Approximate values from a learned model for real and hypothetical materials (not calculations)

Crystal & Space group & Case & Method & Remark & Result \\
\hline
Ni(001) on La2O3(0001) (A-type sesquioxide structure) & - & - & ML-r2SCAN+rVV10 with HSE06 band edges & - & electron barrier 1.9 eV \\
FPd & Fddd & - & ML-r2SCAN & without LO-TO splitting & highest zone-center phonon 439 cm⁻¹ \\
CoNa7Np7O22 & I-42m & - & ML-r2SCAN+U & without LO-TO splitting & highest zone-center phonon 723 cm⁻¹ \\
LiAl3 & Pm-3m & - & ML-r2SCAN & - & phonon-limited resistivity at 300 K 4.6 μΩ cm \\
As3La4 & C2/m & (51-1) slab & ML-r2SCAN+rVV10 & - & work function 3.0 eV \\
Te-Ge-Se glass (20 at.% Ge and 7 at.% Se, balance Te) & - & - & ML-r2SCAN+rVV10 & a learned potential made the glass & formation energy 0.1 eV/atom \\
crystalline HfNb/HfSiO4 interface & - & - & ML-r2SCAN & a learned potential made the glass & unrelaxed work of separation 2.8 J/m² \\
BKO8P2Sr & Cc & - & ML-HSE06, on the structure from r2SCAN & - & electronic permittivity in HSE06 2.4 \\
Na7S6U & R3 & - & ML-r2SCAN & - & electronic permittivity by r2SCAN 4.0 \\
VIr on SiGe(001) & - & - & ML-r2SCAN with HSE06 band edges & this method failed a lab check & electron barrier 0.7 eV \\
Rh4Sb7Se17 & P3 & - & ML-r2SCAN+D4 & - & bulk modulus 36 GPa \\
Pt7Rh2Te6 & Cc & - & ML-r2SCAN & - & shear modulus 40 GPa \\
MnCr2Se2S2 & F-43m & Pd on Cr's site & an ML model of the study of a defect (r2SCAN, against HSE06's band edges) & further charges may be stable & defect's formation energy in mid-gap, under the growth that favours it 1.4 eV \\
amorphous Si84B16 oxynitride with 45% N & - & - & ML-r2SCAN & a learned potential made the glass & static dielectric constant 5.5 \\
Sr2InAsO6 & P21/c & - & ML-r2SCAN & - & electron effective mass 0.3 electron masses \\
NaSi2BO6 & C2 & (100) surface & ML-r2SCAN & - & surface energy 1.1 J/m² \\
ruthenium disulfide (RuS2) & Pa-3 & arsenic substituting for sulfur, optimal growth conditions for forming the defect & ML-r2SCAN with HSE06 band edges & further charges may be stable & formation energy with Fermi level in mid gap 1.2 eV \\
Pd(111)/litharge-type SnO(001) & - & - & ML-r2SCAN+rVV10 with HSE06 band edges & - & electron barrier -0.1 eV \\
CuPd(110) on InTaO4(−111) (wolframite structure) & - & - & ML-r2SCAN+rVV10 with HSE06 band edges & - & electron barrier 2.3 eV \\
La3Mo/SiO2 interface & - & - & ML-r2SCAN & a learned potential made the glass; this method failed a lab check & effective work function 3.1 eV \\
Hg0.5625Cd0.4375Te/Zn0.75Mg0.25Te on CdTe(001) & - & - & ML-HSE06 with spin–orbit coupling & this method failed a lab check & hole barrier from the first layer into the second 0.3 eV \\
6H-SiC(000-1)/RhSi interface & - & - & ML-r2SCAN & - & interface energy 1.8 J/m² \\
PPb & Pmma & single Pb ↔ P site swap, charge: 0 & ML-r2SCAN & - & energy to exchange two nearby atoms 1.4 eV \\
gallium nitride (GaN) & P42/mnm & nitrogen monovacancy & ML-HSE06 & further charges may be stable & transition level above valence band (0/-1) 3.1 eV \\